| formula | functional | remark | W_sep [J/m2] |
|---|---|---|---|
| Mo(110) [Im3̄m] deposited on Ca₂Pt₃O₈(0001) [R3̄m] | ML-r2SCAN+rVV10 | this method failed a lab check | 3.65 |
| Au(111) [Fm3̄m] deposited on Pt(111) [Fm3̄m], lattice match 2 | ML-r2SCAN+rVV10 | this method failed a lab check | 3.08 |